Surrogate-model predictions

With ML-estimated r2SCAN+rVV10, we obtain for Ta2B(101) on W2B(001) a work of separation of 5.8 J/m².

Calculations on Gd2BiO2(001) on MgAs4(100) with ML-estimated r2SCAN+rVV10 (remark: this method failed a lab check: work of separation) yield a work of separation of 1.9 J/m².

Calculations on I4/mmm NbPd3(001) on F-43m ScNiBi(100) with ML-estimated r2SCAN+rVV10 (remark: this method failed a lab check: work of separation) yield a work of separation of 3.1 J/m².

Calculations on hexagonal NbN(10-12) on Cu2ZnSnSe4(100) with ML-estimated r2SCAN+rVV10 (remark: this method failed a lab check: work of separation) yield a work of separation of 2.5 J/m².